Estimates, from a fitted model

# ML-estimated volume per atom V₀ [Å³ per atom]; ML-estimated Debye temperature [kelvins]; ML-estimated formation enthalpy [eV per atom]
Na₃.₆₄Li₀.₀₆NiTeO₆ is 11.38 470 -1.7
Sr₂InN is 26.3 240 -0.65
Sm3Al6Pt4 is 18.59 290 -1.1
Sr3Cr2P4O16 (space group P21/c) is 13.06 440 -2.9
Gd₀.₀₅La₀.₉₅CrO₃ is 11.75 520 -3.2
Cs₂K₅EuF₁₀ is 20.9 240 -3.2
Sm₄In₅Sc₁₃ is 25.2 260 -0.39
Na₄SiTe₄ is 31.5 160 -0.8
Eu₂AsBr is 31.4 200 -1.9
AlSb0.5As0.5 is 25.6 340 -0.41
RbFeCr₂O₈ is 16.00 300 -1.8
Ca₆Ni₂₅S₂₇ is 16.02 350 -0.8
Ba₂ZnSi₂Se₆O is 27.0 220 -1.5
Ga₄Fe₃As₆O₂₄ is 13.01 390 -1.7
Na₂C₂O₅NH₅S₂ is 11.76 310 -1.0
Ca3Ni2Ge3H2O12 is 11.29 460 -2.2